Estimates, from a fitted model

Each compound, then its ML-estimated band gap energy [eV]
GaP0.2Sb0.8 is 0.87
CsPbBr0.23Cl2.77 is 2.90
Bi2CoCrO6 is 1.60
NaOsSb is 0.32
As2CsEuS10Sb3 is 1.35
Cs2Sb8Se3 is 1.08
O2SnSr is 2.38
SrBi2O4 is 3.06
Co0.7Cd0.3Ga2O4 is 3.13
CaFe3Nd2O15Re2 is 1.66
DyGa3Rb4S2Te6 is 1.72
Ba2Hg0.6S3Zn0.4 is 2.61
La3Zn3GaCuSe10 is 1.72
CdRb2S6Se2 is 2.32
Sb2Te2.97O0.03 is 0.27
K0.37Rb0.63CaF3 is 10.69
Cd3LaN3 is 1.02
CsDyHgSe3 is 2.46
Ba3O12SbV3 is 2.65
Na2SiTe4Zn [I-42m] is 1.52
K0.16Rb1.84WBr6 is 1.40
Na2Cr0.8Nb0.2O4 is 2.45
KGd0.99Sm0.01GeS4 is 3.27
BaS1.8Te0.2 is 2.36